Surrogate-model predictions (not calculations)

At the ML-r2SCAN level, cubic Rb2PtH6 in Fm-3m (remark: without LO-TO splitting) shows a top zone-centre optical mode of 2123 1/cm.
According to ML-r²SCAN+rVV10, CaMnSiS4 in Pnnm (remark: without LO-TO splitting) has a top zone-centre optical mode of 566 1/cm.
According to ML-r2SCAN, trigonal La12AgIr2S12 in P-3m1 (remark: without LO-TO splitting) has a top zone-centre optical mode of 277 1/cm.
According to ML-r2SCAN, monoclinic Cu3Te8Pt10S2 in P21/c (remark: without LO-TO splitting) has a top zone-centre optical mode of 333 1/cm.
At the ML-r²SCAN+rVV10 level, K3AsS4 in Cmc21 (remark: without LO-TO splitting) shows a top zone-centre optical mode of 420 1/cm.
At the ML-r2SCAN level, BaRa2La4Cu3O12 in C2221 (remark: without LO-TO splitting) shows a top zone-centre optical mode of 614 1/cm.
According to ML-r2SCAN, orthorhombic LaSmSiO5 in P212121 (remark: without LO-TO splitting) has a top zone-centre optical mode of 956 1/cm.
At the ML-HSE06 level, triclinic Hf7SiO16 in P-1 (remark: without LO-TO splitting) shows a top zone-centre optical mode of 896 1/cm.
At the ML-r²SCAN+U level, triclinic NaCaTaC2O10 in P-1 (remark: without LO-TO splitting) shows a top zone-centre optical mode of 1478 1/cm.
At the ML-r²SCAN+rVV10 level, Co2MoSe4 in I-42m (remark: without LO-TO splitting) shows a top zone-centre optical mode of 321 1/cm.
According to ML-r2SCAN, rhombohedral Fe2Mn2O7 in R3m (remark: without LO-TO splitting) has a top zone-centre optical mode of 754 1/cm.
According to ML-r²SCAN+U, triclinic La6Ce2As4H3Cl9 in P-1 (remark: without LO-TO splitting) has a top zone-centre optical mode of 1078 1/cm.
According to ML-r2SCAN, monoclinic Li2MgSnSe4 in Pc (remark: without LO-TO splitting) has a top zone-centre optical mode of 354 1/cm.
At the ML-r²SCANh level, orthorhombic K2Ca3Te4 in Ibam (remark: without LO-TO splitting) shows a top zone-centre optical mode of 226 1/cm.
At the ML-r2SCAN level, triclinic HfGeO4 in P1 (remark: without LO-TO splitting) shows a top zone-centre optical mode of 836 1/cm.
At the ML-r2SCAN level, hexagonal LiCrS2 in P63mc (remark: without LO-TO splitting) shows a top zone-centre optical mode of 403 1/cm.